Q: What does ML-r²SCAN, quasi-harmonic to first order give for LiHoTe2 (space group R-3m)?
A: The r2SCAN-calculated average linear thermal expansivity at T = 300 K is 23 ppm/°C.

Q: What does ML-r²SCAN, quasi-harmonic to first order give for ZrTi2N (space group Cmmm)?
A: The r2SCAN-calculated average linear thermal expansivity at T = 300 K is 6 ppm/°C.

Q: What does ML-GW (G0W0@r²SCAN) give for Cs3K3UMoF12 (space group P222)?
A: The predicted bandgap is 4.0 eV.

Task: estimate the ML-r²SCAN+rVV10 result for P-3m1 SrMg2Sb2(0001) on P-3m1 SrMg2N2(0001) (remark: this method failed a lab check).
Answer: interfacial work of separation 1.1 J/m²

Q: What does an ML model of a learned potential give for amorphous germanium-arsenic-antimony-tellurium (14 at.% Ge, 22 at.% As, 27 at.% Sb and 37 at.% Te)?
A: The volumetric mass density is 5.6 g/cm^3.

Q: What does ML-r2SCAN give for a Ni3Sb contact on GaN(0001)?
A: The γ_int is 1.5 J/m².

Task: estimate the ML-r2SCAN result for ordered Hf1.5Zr0.5CS (space group P6/mmm).
Answer: formation enthalpy -1.5 eV atom⁻¹

Q: What does ML-r²SCAN+rVV10 give for C17H14ClNO2 (space group P-1)?
A: The mh* is 10 mₑ.

Task: estimate the ML-r2SCAN result for a film of VZr on HfO2, with 4.5 O/nm² at the interface (remark: a learned potential made the glass).
Answer: work of adhesion Wad for rigid separation 3.5 J/m²

Task: estimate the ML-r2SCAN result for NiB3SiN5 (space group Pbam).
Answer: formation enthalpy -0.9 eV atom⁻¹

Task: estimate the ML-r2SCAN result for Mo3Al2Si2 (space group Immm).
Answer: bulk modulus K 207 GPa

Q: What does ML-r²SCAN+rVV10 with HSE06 band edges give for Fm-3m Cs2PbCl6(110) on I-42d CuBSe2(101)?
A: The VBO (film relative to the substrate) is -1.9 eV.

Task: estimate the ML model of the study of adsorption in HSE06+D4 (starting from r²SCAN+rVV10's structures) result for Y5Ir2In4(211) (space group Pbam).
Answer: adsorption energy E_ads of CO calculated using HSE06 with the D4 dispersion correction -2.4 eV

Task: estimate the ML model of a dielectric-dependent hybrid + SOC result for a Ca0.5Pb0.5Zr0.5Hf0.5O3/YGaO3 heterostructure (substrate: BiLuO3(001)) (remark: this method failed a lab check).
Answer: VBO (first layer relative to the second layer) 0.9 eV

Q: What does ML-HSE06 + SOC give for Al0.5Ga0.5As0.125Sb0.875/In0.625Al0.375As0.6875Sb0.3125 on InAs(001) (remark: this method failed a lab check)?
A: The VBO (first layer relative to the second layer) is 0.2 eV.

Task: estimate the ML-HSE06 result for SrO3 (space group Aea2).
Answer: electronic dielectric constant 2.7

Task: estimate the ML-r2SCAN result for cobalt-iron-aluminum amorphous alloy (39 at.% Co, 31 at.% Fe and 30 at.% Al) (remark: a learned potential made the glass; the modulus is about 15% above a fully relaxed glass's).
Answer: E-modulus 153 GPa

Task: estimate the ML-r2SCAN result for AcTlN2 (space group I-42d).
Answer: electronic dielectric constant 11

Q: What does ML-HSE06 give for interstitial oxygen in Dy(BrO3)3 (space group P2_1/c) (remark: further charges may be stable; 4f levels left out)?
A: The (+1/0) defect level above the top of the valence band is 1.5 eV.

Q: What does an ML model of a learned potential give for a-Si-Al-Ti-O (cation ratio Si:Al:Ti = 64:30:6)?
A: The volumetric mass density is 2.3 g/cm^3.

Task: estimate the ML-r²SCAN+rVV10 result for amorphous yttrium-silicon-sulfur (42 at.% Y, 5 at.% Si and 53 at.% S) (remark: a learned potential made the glass).
Answer: formation energy per atom -2.0 eV atom⁻¹

Task: estimate the ML-r²SCAN+rVV10 result for RbZr3UI18 (space group Cc).
Answer: mh* 6 mₑ

Task: estimate the ML-r²SCAN with hybrid band edges result for amorphous Al0.6Zr0.4O1.7 on Si (remark: a learned potential made the glass; this method failed a lab check).
Answer: electron injection barrier 1.4 eV

Q: What does ML-r²SCAN with hybrid band edges give for the interface between Hf0.8Er0.2O1.16N0.5 and 1L MoS2 (remark: a learned potential made the glass; this method failed a lab check; 4f levels left out)?
A: The electron injection barrier is 2.2 eV.